According to ML-r²SCAN+rVV10, tetragonal Ca4 Ge1 Te5 (I4, tetragonal) has an amorphous limit of the lattice thermal conductivity of 0.489 W m⁻¹ K⁻¹. At the ML-r2SCAN level, hexagonal Ga2 P1 V6 (P6̄2m, hexagonal) (remark: probably metallic, and in good metals electrons carry most of the heat) shows an amorphous limit of the lattice thermal conductivity of 1.30 W m⁻¹ K⁻¹. According to ML-r2SCAN, tetragonal B1 Ca1 Ir2 Mg2 (P4/mmm, tetragonal) (remark: probably metallic, and in good metals electrons carry most of the heat) has an amorphous limit of the lattice thermal conductivity of 0.87 W m⁻¹ K⁻¹. According to ML-r2SCAN, monoclinic Au1 Ga1 Ti1 Zr3 (P2₁, monoclinic) (remark: probably metallic, and in good metals electrons carry most of the heat) has an amorphous limit of the lattice thermal conductivity of 0.723 W m⁻¹ K⁻¹. According to ML-r2SCAN, La9Mg2Sn13Pd6Rh5 (Amm2) (remark: probably metallic, and in good metals electrons carry most of the heat) has an amorphous limit of the lattice thermal conductivity of 0.578 W m⁻¹ K⁻¹. According to ML-r2SCAN, W4TaC5 (I4/m) (remark: probably metallic, and in good metals electrons carry most of the heat) has an amorphous limit of the lattice thermal conductivity of 1.67 W m⁻¹ K⁻¹. At the ML-r2SCAN level, tetragonal In5 Ir4 Pd1 (P4/mmm, tetragonal) (remark: probably metallic, and in good metals electrons carry most of the heat) shows an amorphous limit of the lattice thermal conductivity of 0.731 W m⁻¹ K⁻¹. At the ML-r2SCAN level, monoclinic Al1 Cd2 Ir1 La2 Mg2 (Cm, monoclinic) (remark: probably metallic, and in good metals electrons carry most of the heat) shows an amorphous limit of the lattice thermal conductivity of 0.520 W m⁻¹ K⁻¹. At the ML-r2SCAN level, rhombohedral As4 Ba2 La1 Pd8 Y4 (R3̄m, rhombohedral) (remark: probably metallic, and in good metals electrons carry most of the heat) shows an amorphous limit of the lattice thermal conductivity of 0.567 W m⁻¹ K⁻¹. At the ML-r2SCAN level, monoclinic Al3 B12 Be1 Ga1 Ti1 (P2/m, monoclinic) (remark: probably metallic, and in good metals electrons carry most of the heat) shows an amorphous limit of the lattice thermal conductivity of 2.84 W m⁻¹ K⁻¹. At the ML-r²SCAN+rVV10 level, orthorhombic Bi3 Cu3 Hg1 S17 Sb6 (Cmc2₁, orthorhombic) shows an amorphous limit of the lattice thermal conductivity of 0.475 W m⁻¹ K⁻¹. According to ML-r²SCAN+rVV10, tetragonal Au2 Ca1 P1 (I4̄m2, tetragonal) (remark: probably metallic, and in good metals electrons carry most of the heat) has an amorphous limit of the lattice thermal conductivity of 0.506 W m⁻¹ K⁻¹.